formula, symmetry, theory, result
In1 La1 Li2 Se4, #121, ML-r²SCAN and r²SCAN+rVV10, high-frequency dielectric constant 6.54
Ag2ZnSiTe4, I-42m, ML-r²SCAN and r²SCAN+rVV10, high-frequency dielectric constant 9.6
strontium sulfite (SrSO3), #194, ML-HSE06, high-frequency dielectric constant 2.82
As2 La3 Sb3 Se15 Y2, #2, ML-r²SCAN, electronic dielectric permittivity εel (r2SCAN meta-GGA) 10.4
In1 Na1 P2 Se6, #81, ML-r²SCAN, high-frequency dielectric constant 6.28
As3 Cs1 Cu2 Se4, #143, ML-r²SCAN, electronic dielectric permittivity εel (r2SCAN meta-GGA) 7.99
cobalt pyroarsenate (Co2As2O7), #12, ML-HSE06, high-frequency dielectric constant 3.40
SrI2, Pma2, ML-r²SCAN+rVV10 and HSE06, high-frequency dielectric constant 3.62
CaZr3TiN6, P21/m, ML-HSE06, high-frequency dielectric constant 8.2
Fe1 La1 Mn1 O7 Sr1 Ta1, #7, ML-r²SCAN+U and HSE06, high-frequency dielectric constant 4.51
Ba2 F2 Fe1 S2 Sb1 Se2, #2, ML-HSE06, high-frequency dielectric constant 6.11
Cd1 K2 O2, #8, ML-r²SCAN, high-frequency dielectric constant 3.30
Au3 Bi2 F6 O6 Sb1, #15, ML-HSE06, high-frequency dielectric constant 4.56
C4 Mo1 N4 Zn1, #132, ML-r²SCAN, high-frequency dielectric constant 3.25
Cd1 Ga4 O8 Sr1, #44, ML-HSE06, high-frequency dielectric constant 3.27
Br1 Ho1 Mo1 O4, #12, ML-r²SCAN and r²SCAN+rVV10, high-frequency dielectric constant 3.77
BaTaF7, Pa-3, ML-HSE06, high-frequency dielectric constant 2.41
Ag3 Cl6 Dy1, #14, ML-r²SCAN and r²SCAN+rVV10, high-frequency dielectric constant 3.72
Mg1 N7 Ti4 Y1, #8, ML-r²SCAN, high-frequency dielectric constant 11.1
In1 Se2 Y1, #166, ML-r²SCAN, electronic dielectric permittivity εel (r2SCAN meta-GGA) 8.3
tellurium trioxide (TeO3), #173, ML-r²SCAN, high-frequency dielectric constant 4.15
Ce2 Cu1 Rb1 Se4, #63, ML-r²SCAN+rVV10 and PBEsol, high-frequency dielectric constant 7.74
Bi1 La1 O10 Ru1 Sr1 V1, #2, ML-HSE06, high-frequency dielectric constant 4.94
Sr4In2O9, P-1, ML-HSE06, high-frequency dielectric constant 3.35
Ag4TeSe5, P-1, ML-r²SCAN, high-frequency dielectric constant 15.4
Ba1 Be2 F2 O6 Y2 Zn1, #99, ML-r²SCAN, high-frequency dielectric constant 3.53
Br6 Cl2 Os1, #14, ML-r²SCAN, electronic dielectric permittivity εel (r2SCAN meta-GGA) 6.73
La1 O6 Pb1 Rh1 Ti1, #146, ML-r²SCAN, electronic dielectric permittivity εel (r2SCAN meta-GGA) 7.75
Ca3 F1 Gd1 Na1 O12 P3, #147, ML-r²SCAN and HSE06, high-frequency dielectric constant 2.70
C9H7Cl2NO, #2, ML-r²SCAN, high-frequency dielectric constant 3.00
Cu1 N3 Zr2, #166, ML-r²SCAN, high-frequency dielectric constant 9.8
K1 O4 Pt1 Rh1, #62, ML-r²SCAN, electronic dielectric permittivity εel (r2SCAN meta-GGA) 7.61